Estimates, from a fitted model

# ML-estimated bulk modulus [GPa]; ML-estimated Debye temperature [K]
CuCoSe2 | 78 250
Ba2SrAs2 | 30 180
AgSe6V2 | 45 190
germanium carbide | 200 740
LaH0.92I0.4Br1.6 (P63/mmc) | 29 180
H4InLi | 10 220
Li2O3Zn2 | 100 520
Ga0.41Sb1.59Se0.3 | 36 210
YTbCo10 (P6/mmm) | 130 340
EuNO4 | 67 320
Zr2CTe0.05S0.95 | 180 560
As2Fe2Se | 90 370
Sn0.9Sb0.1 | 47 170
MnFe0.95Rh0.05Cu2 | 120 350
Au0.1Pd0.9Te2 | 63 210
tetragonal MgSi2Sm2 (P4/mbm) | 77 370
PbAlN2 | 130 360
CdCo7Se8 | 64 240
CdClO2Sc | 80 320
Mn2Fe3O8 | 170 540
Cs0.1K2.9NdCl6 | 17 190
Ta0.18Ti0.82S2 | 49 320
As12LuW4 | 140 360
Ba2O6ReS | 80 290